Estimates for ideal, clean interfaces

- ScGe₂(021) covered by NbIr₃(110): estimated r2SCAN+rVV10 work of separation W_sep 4.3 J m⁻²
- CoSn₂(110) covered by Mo(100): estimated r2SCAN+rVV10 work of separation W_sep 3.8 J m⁻²
- Pmmn Cu3Al(100) on P-3m1 Co2AlSi2(11-20): estimated r2SCAN+rVV10 work of separation W_sep 3 J m⁻²
- P63/mmc CuS(0001) on I4/mmm NbGa3(101): estimated r2SCAN+rVV10 work of separation W_sep 1.8 J m⁻²
- LaZn(110) covered by Ti₆Ge₅(110): estimated r2SCAN+rVV10 work of separation W_sep 2.5 J m⁻²
- Co₂Al₉(011) covered by Mo₂GaC(0001): estimated r2SCAN+rVV10 work of separation W_sep 4.3 J m⁻²
- Fm-3m Rh(111) on I41md NbAs(101): estimated r2SCAN+rVV10 work of separation W_sep 4.1 J m⁻²
- InBi(001) covered by Hf₂S(0001): estimated r2SCAN+rVV10 work of separation W_sep 2.3 J m⁻²
- Co₂AlSi₂(11-20) covered by TiN(100): estimated r2SCAN+rVV10 work of separation W_sep 1.8 J m⁻²
- R-3m RbSmO2(10-14) on F-43m GaAs(111)A: estimated r2SCAN+rVV10 work of separation W_sep 0.9 J m⁻²
- Ta₂B(001) covered by Zr(0001): estimated r2SCAN+rVV10 work of separation W_sep 4.5 J m⁻²
- YCuO₂(11-22) covered by ZnGa₂Te₄(100): estimated r2SCAN+rVV10 work of separation W_sep 0.9 J m⁻²
- Y(0001) deposited on WO₂(100): estimated r2SCAN+rVV10 (remark: this method has passed no lab check, and failed one on pairs that react) work of separation W_sep 2.8 J m⁻²
- Cr(110) covered by Ag₃Sn(100): estimated r2SCAN+rVV10 work of separation W_sep 2.9 J m⁻²
- P21/c Pb2O3(100) on Pnma SrSnO3(001): estimated r2SCAN+rVV10 work of separation W_sep 1 J m⁻²
- tetragonal MoO₂(001) covered by PdGa(100): estimated r2SCAN+rVV10 work of separation W_sep 1.7 J m⁻²